Rough figures, taken from calculations and perturbed at random

When lithium substituting for gallium next to phosphorus on the nitrogen site in wurtzite GaN is calculated with approximate HSE06 (remark: Li_Ga–P_N(+2) can rearrange into a lower defect; Li_Ga–P_N can rearrange into a lower defect), the +2/-1 level, VBM-referenced is 1.42 eV.
We ran approximate HSE06 on substitutional Al on the Si sublattice paired with a F_C substitution in 4H-SiC and found that its transition level for +2/0 relative to the VBM is 1.67 eV.